Compound & Theory & Remark & Estimated Tauc optical gap [eV] \\
\hline
amorphous germanium-antimony-tellurium (25 at.% Ge, 53 at.% Sb and 22 at.% Te) & ML-r2SCAN with HSE06's shift & a learned potential made the glass; this method failed a lab check & 0.27 \\
amorphous W-La-Al-O (cation ratio W:La:Al = 49:30:21) & ML-r2SCAN with HSE06's shift & a learned potential made the glass; this method failed a lab check & 4.44 \\
amorphous Sn-Zn-W-Al-O (cation ratio Sn:Zn:W:Al = 38:35:14:13) & ML-r2SCAN with HSE06's shift & a learned potential made the glass; this method failed a lab check & 3.38 \\
amorphous Al-Y-Zr-Ba-O (cation ratio Al:Y:Zr:Ba = 44:31:16:9) & ML-r2SCAN with HSE06's shift & a learned potential made the glass; this method failed a lab check & 5.54 \\